These calculated values have been blurred a little, so none is exact

[approximate HSE06] Hf0.5Zr0.5O2 in hafnia's polar orthorhombic form, with Hf and Zr in alternate (001) planes, Al on Zr's site next to Si on Hf's site: transition level above valence band (0/-1) = 1.16 eV
[approximate HSE06] HfO2 in Pca21, nearest-neighbor pair of strontium on the hafnium site and fluorine replacing an oxygen atom (remark: the host may rearrange around F_O–Sr_Hf(+1)): thermodynamic charge transition level (+1/-1) from the valence band = 1.04 eV
[approximate HSE06] zircon, ZrSiO4, Al_Si substitutional defect as a nearest neighbour of H at an interstitial site: complex binding energy, Al_Si(-1) + H_i(+1) → Al_Si–H_i(0) = 0.61 eV
[approximate HSE06] beta-Si3N4 in P63/m, P occupying one Si site with P at a site normally held by Si as its nearest neighbour: binding energy associated with P_Si(-1) + P_Si(+1) → P_Si–P_Si(0) = 1.89 eV